# ML estimates for possibly hypothetical materials

[ML-r2SCAN+U] Rb6Ni9(PO4)8 (P1): heat of formation = -2.15 eV per atom
[ML-DFT-HSE06] InS₃Y (I4₁/acd): estimated band gap = 2.72 eV
[ML-r2SCAN with HSE06 band edges] Ge₃O₁₉Ti₅Y₂ (I-43m), Ni_Y defect, under the most favorable growth conditions for the defect (remark: further charges may be stable): defect formation energy with EF halfway between the VBM and CBM = 1.49 eV
[ML-DFT-r2SCAN] AcAl₈Cu₄ (I4/mmm): electron-phonon resistivity at 300 K = 15.1 uOhm cm
[ML-DFT-HSE06] CoIrRbS₃ (P2₁/m): estimated band gap = 2.06 eV
[ML-DFT-r2SCAN] Pu2MnSi4 (I4/mmm): estimated band gap = 0.00 eV
[ML-r2SCAN+rVV10 with HSE06 band edges] pyrochlore Ca₂Ta₂O₇ (110)/brownmillerite Ba₂In₂O₅ (100): valence band offset of the film with respect to the substrate = -0.50 eV
[ML-DFT-r2SCAN] Th9Cu4Pd2S21 (P1): bulk elastic modulus = 84 GPa
[ML-r2SCAN+rVV10] melt-quenched amorphous AlTiNbOx (Al:Ti:Nb = 50:30:20) (remark: a learned potential made the glass): energy of formation = -3.15 eV per atom
[ML-r2SCAN+rVV10] Bi₂S₉Sr₆ (P-3m1), V_S⁰ defect, in the sulfur-rich limit: defect formation energy = 2.78 eV
[ML-r2SCAN+rVV10 with HSE06 band edges] orthorhombic ZrGe₂ (010) contact on cubic BeS (110) (remark: this method failed a lab check): ΦBn = 1.37 eV
[ML-r2SCAN+rVV10] F₆HfKLi (P-31c): hole eff. mass = 27.3 m_e
[ML-DFT-r2SCAN] CCr₂Ga (R-3m) (remark: without LO-TO splitting): highest Γ-point phonon frequency = 643 cm⁻¹
[ML-DFT-HSE06] LiNbO₃ (C2/c): estimated band gap = 5.40 eV
[ML-DFT-HSE06] melt-quenched amorphous Si-La-O-N (cation ratio Si:La = 82:18, N/(N+O) = 0.32) (remark: a learned potential made the glass): estimated Eg including tail states = 4.49 eV
[ML-DFT-r2SCAN] B₂VW₂ (P4/mbm): heat of formation = -0.54 eV per atom
[ML-r2SCAN+rVV10 with HSE06 band edges] PdS₂ monolayer in contact with Au (100) (remark: this method failed a lab check): ΦBn = 0.56 eV
[ML-DFT-r2SCAN] pyrite-type PdSe₂: electron-phonon resistivity at 300 K = 73 uOhm cm
[ML-r2SCAN with hybrid band edges] interface between a-Dy₀.₈Mg₀.₂O₁.₄ and InAs (remark: a learned potential made the glass; this method failed a lab check; 4f levels left out): conduction band offset of the insulator with respect to the semiconductor = 3.06 eV
[ML-DFT-HSE06] Ag2CdGeTe4 (I-4), Al on Ge's site (remark: further charges may be stable): charge-state transition level (0/-1) referenced to the VBM = 0.04 eV
[ML-r2SCAN+rVV10 with HSE06 band edges] c-BN (110)/rhombohedral KErS₂ (10-14) (remark: 4f levels left out): valence band offset of the film with respect to the substrate = -1.48 eV
[ML-r2SCAN+rVV10 with HSE06 band edges] baddeleyite-type HfO₂ (−111)–Pt₃Sn (111) interface: ΦBn = 2.50 eV
[ML-DFT-r2SCAN] film of crystalline Ba₃Ni on a-HfO₂ (remark: a learned potential made the glass; this method failed a lab check): WF_eff = 3.26 eV
[ML-DFT-r2SCAN] Pd4Cu3Al (I4/mmm): modulus of rigidity = 57 GPa
[ML-DFT-r2SCAN] melt-quenched amorphous InSnGeOx (In:Sn:Ge = 54:28:18) (remark: a learned potential made the glass): ε(0) = 14.5
[ML-DFT-r2SCAN] SrPd2Sn2 (I4/mmm): modulus of rigidity = 20.7 GPa
[ML-r2SCAN+rVV10] melt-quenched amorphous W–As–Sb–Se (16 at.% W, 7 at.% As, 14 at.% Sb and 63 at.% Se) (remark: a learned potential made the glass): energy of formation = -0.33 eV per atom
[ML-r2SCAN+rVV10] RaSiAs2 (P21/c): κL (avg., isotopically pure, 300 K, r2SCAN-BTE) = 1.34 W m⁻¹ K⁻¹
[ML-r2SCAN, quasi-harmonic to first order] AlInO₄Zn (R3m): mean linear thermal expansion coefficient at 300 K from r2SCAN = 5.0 ppm/K
[ML-DFT-r2SCAN] Au₅Sn/H-terminated diamond (111) Schottky junction: areal energy density of the interface = -0.70 J/m^2
[ML-DFT-r2SCAN] Mn8Al5Zn5Fe10Pd12 (P4/mmm), (100) surface: electron work function = 4.39 eV
[ML-DFT-r2SCAN] Mg₂O₂Pd₁₀Sn₃Sr (Cmm2): estimated band gap = 0.00 eV